Machine-learning estimates, not calculations

* cubic InP(110) on top of monoclinic InNbO4(110): ML-estimated r2SCAN+rVV10 ideal work of separation 0.89 J/m2
* SnSe(100) (Pnma) on top of HfO2(011) (Pbca): ML-estimated r2SCAN+rVV10 ideal work of separation 0.63 J/m2
* fcc Cu(110) on top of rhombohedral BaGeF6(11-20): ML-estimated r2SCAN+rVV10 (remark: this method failed a lab check: work of separation) ideal work of separation 0.45 J/m2
* tetragonal W5Si3(110) on top of half-Heusler LiZnN(110): ML-estimated r2SCAN+rVV10 (remark: this method failed a lab check: work of separation) ideal work of separation 2.83 J/m2
* tetragonal SrGa4(103) on top of cubic TmAu(111): ML-estimated r2SCAN+rVV10 ideal work of separation 2.09 J/m2
* trigonal BaMg2Sb2(10-11) on top of orthorhombic SrSi6N8(100): ML-estimated r2SCAN+rVV10 ideal work of separation 0.98 J/m2
* P4/nmm Ta2Se(001) on I-42m Cu2ZnGeS4(001): ML-estimated r2SCAN+rVV10 (remark: this method failed a lab check: work of separation) ideal work of separation 0.44 J/m2
* D8m V5Si3(101) on top of tetragonal TiAl(110): ML-estimated r2SCAN+rVV10 ideal work of separation 3.58 J/m2